Estimates, from a fitted model

# ML-estimated bulk modulus [GPa]; ML-estimated heat conductivity [W/(m K)]; ML-estimated polycrystalline Young's modulus [gigapascals]; ML-estimated average atomic volume [Å³/atom]; ML-estimated shear modulus [GPa]
TeOs4Sb12 is 100, 2.73, 150, 24, 58
Bi1 Ho2 is 63, 7.4, 80, 28, 32.5
Al2Te1.7S0.05Se1.19 is 30, 1.73, 41, 29, 16.5
Cd1 Sb2 Sn1 is 48, 3.41, 48, 34, 18.5
O4 P1 Rh1 is 90, 12.2, 150, 11.4, 60
K0.92Cs0.08I is 12, 1.67, 14, 45, 5.7
Mn3 O8 Sr2 is 130, 3.67, 140, 12.4, 57
Bi1 Rb3 S3 is 16, 0.63, 21, 34, 8.4